compound  symmetry  case  functional  ionization energy [eV]
CsBe2(HPO4)(PO4)  P-1  (113) surface  ML-r2SCAN  6.81
(112̄3) Sc₂Ga₄MoO₁₂ surface  R3̄, rhombohedral  -  ML-r2SCAN  6.98
Mg2WO5  C2/c  (11-2) surface  ML-r2SCAN  7.17
Al15GeP9Se3S10  Pc  (010) surface  ML-r²SCAN+rVV10  5.62
(1 2 1) V₃O₅ surface  P2₁/c, monoclinic  -  ML-r²SCAN+rVV10  4.97
(1 0 0) Ca₂₇Po₂S₂₅ surface  Immm, orthorhombic  -  ML-r2SCAN  4.15
(0 1 1) Cs₆SrFe₃Se₉S₃ surface  P1̄, triclinic  -  ML-r2SCAN  3.82
(0 0 1) MgGeO₃ surface  Pnma, orthorhombic  -  ML-r2SCAN  7.22
In4Ga2O9  Cmcm  (010) surface  ML-r2SCAN  6.72
(101̄0) MoN₂ surface  P6₄22, hexagonal  -  ML-r2SCAN  5.74
W3SO2F  Cc  (11-1) surface  ML-r²SCAN+rVV10  5.22
(0 0 1) Cs₄CaIn₂As₄ surface  Pccm, orthorhombic  -  ML-r2SCAN  2.15
AlSbO4  I41md  (100) surface  ML-r²SCAN+rVV10  8.00
(1 1 0) TiPo₄O₁₀ surface  P4̄2₁m, tetragonal  -  ML-r²SCAN+rVV10  6.07
(1 1 0) Ca₄TeO₇ surface  F4̄3m, cubic  -  ML-r2SCAN  4.53
(1 1 1̄) Cs₃YS₃ surface  C2/m, monoclinic  -  ML-r2SCAN  3.63
(0 1 0) TlHg₂AlTe₄ surface  I222, orthorhombic  -  ML-r2SCAN  5.53
(2 1 1̄) KInSi₂O₆ surface  C2/c, monoclinic  -  ML-r2SCAN  6.38
(0 0 1) ZrTi₃O₈ surface  P4̄m2, tetragonal  -  ML-r²SCAN+rVV10  7.69
(1 0 2) AgBTe₂ surface  I4̄2d, tetragonal  -  ML-r²SCAN+rVV10  5.13
(4̄ 1 1) KV₆Se₈ surface  P1, triclinic  -  ML-r2SCAN  4.52
(2 1 1) NiCoO₂ surface  P4/mmm, tetragonal  -  ML-r²SCAN+U  4.75
(112̄6) Ba₂LaTaO₆ surface  R3̄, rhombohedral  -  ML-r²SCAN+rVV10  4.80
(101̄2) AlSi₄P surface  P3m1, trigonal  -  ML-r2SCAN  5.09